These calculated values have been blurred a little, so none is exact.

System: c-BN(110) on orthorhombic P$_{2}$O$_{5}$(100); functional: approximate r2SCAN+rVV10 with HSE06 band edges; CBO (BN − P$_{2}$O$_{5}$): 2.64 eV.
For the CBO (TmNiSb − BaSrTi$_{2}$O$_{6}$) for half-Heusler TmNiSb(110) on tetragonal BaSrTi$_{2}$O$_{6}$(100) [perovskite (110)] (remark: 4f levels left out), the approximate r2SCAN+rVV10 with HSE06 band edges value is 0.02 eV.
Next is rhombohedral LaAlO$_{3}$(11$\bar{2}$0) on zinc-blende AlSb(110), where approximate r2SCAN+rVV10 with HSE06 band edges puts the CBO (LaAlO$_{3}$ − AlSb) at 0.1 eV.
At the approximate r2SCAN+rVV10 with HSE06 band edges level, the CBO (HfO$_{2}$ − KH) for tetragonal HfO$_{2}$(001) on rock-salt KH(100) is about 0.8 eV.
At the approximate r2SCAN+rVV10 with HSE06 band edges level, the CBO (SnO$_{2}$ − Te$_{2}$O$_{5}$) for P42/mnm SnO2(100) on P21 Te2O5(001) is -0.32 eV.
For the CBO (ZnAs − LiH) for CdSb-type ZnAs(001) on rock-salt LiH(100), the approximate r2SCAN+rVV10 with HSE06 band edges value is about -0.86 eV.
Note on trigonal La$_{2}$O$_{3}$(0001) on chalcopyrite MgGeAs$_{2}$(110): CBO (La$_{2}$O$_{3}$ − MgGeAs$_{2}$) with approximate r2SCAN+rVV10 with HSE06 band edges is about 2.17 eV.
Estimated CBO (Pb$_{2}$ZrTiO$_{6}$ − CdS) for tetragonal Pb$_{2}$ZrTiO$_{6}$(110) [perovskite (100)] on cubic CdS(100) (approximate r2SCAN+rVV10 with HSE06 band edges): 0.90 eV.
Evaluating the CBO (CdTe − PbS) for F-43m CdTe(100) on Fm-3m PbS(100) with approximate r2SCAN+rVV10 with HSE06 band edges gives about 1.04 eV.
Approximate r2SCAN+rVV10 with HSE06 band edges predicts the CBO (InSb − KMnF$_{3}$) for F-43m InSb(110) on Pm-3m KMnF3(110) to be -2.53 eV.
With exchange and correlation described by approximate r2SCAN+rVV10 with HSE06 band edges, the CBO (La$_{2}$SiO$_{5}$ − ZnTiO$_{3}$) for P21/c La2SiO5(10-1) on R-3 ZnTiO3(10-14) is about 1.7 eV.
For cubic ScPtSb(110) on cubic HfPdSn(110), we find the approximate r2SCAN+rVV10 with HSE06 band edges CBO (ScPtSb − HfPdSn) to be 0.54 eV.
